Y6CrFeO2 (Pm-3m); ML-DFT (PBEsol); electron-phonon resistivity at 300 K 80 μΩ·cm
tetragonal In5CoCa (P4/mmm); ML-DFT (PBEsol); electron-phonon resistivity at 300 K 15.8 μΩ·cm
tetragonal Ag2Y3 (I4/mmm); ML-r2SCAN meta-GGA; electron-phonon resistivity at 300 K 48 μΩ·cm
rhombohedral Mn5C4O (R-3m); ML-r2SCAN meta-GGA; electron-phonon resistivity at 300 K 73 μΩ·cm
Ti3MnIr9Rh3O4 (P-1); ML-r2SCAN meta-GGA; electron-phonon resistivity at 300 K 50 μΩ·cm
TaPt2 (Cmcm); ML-PBEsol with spin–orbit coupling; electron-phonon resistivity at 300 K 28.1 μΩ·cm
tetragonal Y4La3 (I4/mmm); ML-r2SCAN meta-GGA; electron-phonon resistivity at 300 K 95 μΩ·cm
tetragonal Sc6NaN4 (I4/mmm); ML-r2SCAN meta-GGA; electron-phonon resistivity at 300 K 21.9 μΩ·cm
orthorhombic ordered Sn0.5Si0.5 (Cmcm); ML-r2SCAN meta-GGA; electron-phonon resistivity at 300 K 17.0 μΩ·cm
trigonal TlYGeTe (P-3m1); ML-r2SCAN meta-GGA; electron-phonon resistivity at 300 K 127 μΩ·cm
orthorhombic Hf2AsGe4 (Cmcm); ML-r2SCAN meta-GGA; electron-phonon resistivity at 300 K 31.7 μΩ·cm
orthorhombic Bi2ZnHf6P (Pmmm); ML-PBEsol with spin–orbit coupling; electron-phonon resistivity at 300 K 77 μΩ·cm
Nd8CoGa3 (P63mc); ML-r2SCAN meta-GGA; electron-phonon resistivity at 300 K 243 μΩ·cm
ZrAlGa (P-6m2); ML-r2SCAN meta-GGA; electron-phonon resistivity at 300 K 24.4 μΩ·cm
SrAg5 (P6/mmm); ML-DFT (PBEsol); electron-phonon resistivity at 300 K 7.7 μΩ·cm
hexagonal TaZrC (P6_3/mmc); ML-r2SCAN meta-GGA; electron-phonon resistivity at 300 K 31.2 μΩ·cm
orthorhombic AlY (Pbcm); ML-r2SCAN meta-GGA; electron-phonon resistivity at 300 K 81 μΩ·cm
Na2Ta3N4 (P2/m); ML-DFT (PBEsol); electron-phonon resistivity at 300 K 42.2 μΩ·cm
CuMnTeS (R3m); ML-r2SCAN meta-GGA; electron-phonon resistivity at 300 K 60 μΩ·cm
RuMg (Pmma); ML-DFT (PBEsol); electron-phonon resistivity at 300 K 22.3 μΩ·cm
hexagonal CuLaGe (P6_3/mmc); ML-r2SCAN meta-GGA; electron-phonon resistivity at 300 K 58 μΩ·cm
Al2SiC (P63/mmc); ML-DFT (PBEsol); electron-phonon resistivity at 300 K 14.7 μΩ·cm
tetragonal NiZnCu2 (P4/mmm); ML-r2SCAN meta-GGA; electron-phonon resistivity at 300 K 3.80 μΩ·cm
orthorhombic Mn2Cu (Immm); ML-DFT (PBEsol); electron-phonon resistivity at 300 K 34.2 μΩ·cm